{"compound": "largely disordered SrW deposited on a-HfO2", "method": "ML-r²SCAN", "remark": "a learned potential made the glass; this method failed a lab check", "EWF [eV]": 3.30}
{"compound": "BiInO3", "space_group": "Pnma", "method": "ML-r²SCAN", "low-frequency dielectric constant": 52.4}
{"compound": "bilayer Zr5P2S4", "method": "ML-r2SCAN+rVV10", "remark": "this method failed a lab check", "work of separation [J/m^2]": 0.374}
{"compound": "Nb6W2Mo", "space_group": "C2/m", "method": "ML-r²SCAN", "Drude plasma frequency [eV]": 6.55}
{"compound": "amorphous Sn27Se73", "method": "ML-r2SCAN+rVV10", "remark": "a learned potential made the glass", "formation energy [eV per atom]": -0.21}
{"compound": "solid solution of mercury in silver at a temperature of 600 K", "method": "ML-r²SCAN", "ΔG_seg at grain boundaries [eV]": -0.13}
{"compound": "amorphous Nb0.39Si0.34La0.27O2.06", "method": "ML-r²SCAN", "remark": "a learned potential made the glass", "ε(0)": 15.1}
{"compound": "Ga8Gd7O24Tm", "space_group": "Ima2", "method": "ML-r²SCAN", "formation enthalpy [eV per atom]": -2.96}